Rough figures, taken from calculations and perturbed at random

With approximate HSE06, we obtain for the first-neighbour pair formed by H at an interstitial site and the S-on-C substitution in diamond a binding energy (positive if they attract) (S_C(0) + H_i(0) → S_C–H_i(0)) of 2.76 eV. With approximate HSE06, we obtain for the first-neighbour pair formed by In substituting for Si and an extra Si atom between lattice sites in silicon a binding energy (positive if they attract) (between neutral defects) of 1.46 eV. Calculations on Ti substituting for Hf adjacent to the C_O substitutional defect in polar orthorhombic HfO2 with approximate HSE06 yield a fixed-charge binding energy (q = -4) of -0.88 eV. Calculations on Zr on Ga's site next to interstitial O in beta-Ga2O3 (C2/m) with approximate HSE06 yield a binding energy (positive if they attract) (Fermi level at mid-gap) of 0.34 eV. Calculations on a complex of Ca in place of one Y atom and Ge in place of one Y atom in cubic Y2O3 with approximate HSE06 (remark: the host may rearrange around Ca_Y(+1)) yield a reaction energy gain for Ca_Y(+1) + Ge_Y(+1) → Ca_Y–Ge_Y(+2) of 1.1 eV. Calculations on a complex of As in place of one Si atom and an As_Si substitution in quartz (SiO2) (P3221) with approximate HSE06 yield a binding energy (attraction positive) for As_Si(+1) + As_Si(+1) → As_Si–As_Si(+2) of -0.83 eV. With approximate HSE06, we obtain for a nearest-neighbor pair of a N_i interstitial and O replacing a N atom in wurtzite AlN (remark: O_N–N_i(+3) is lower with its parts further apart; the host may rearrange around O_N–N_i(+3)) a binding energy (attraction positive) for O_N(+1) + N_i(+2) → O_N–N_i(+3) of -1.45 eV. Calculations on the calcium vacancy beside a La_Ca substitution in fluorite CaF2 with approximate HSE06 yield a pair binding energy at total charge -1 of 1.5 eV. Calculations on a vacancy left by a missing La atom and one Hf atom in place of a host La atom on neighbouring sites in hexagonal La2O3 with approximate HSE06 (remark: Hf_La–v_La(-4) may not be converged) yield a Fermi-level-dependent binding energy at the conduction band's bottom of 0.11 eV. Calculations on F in place of one O atom next to a vacancy on the O site in alpha-quartz GeO2 (P3121) with approximate HSE06 yield a binding energy (positive if they attract) (between neutral defects) of 0.77 eV.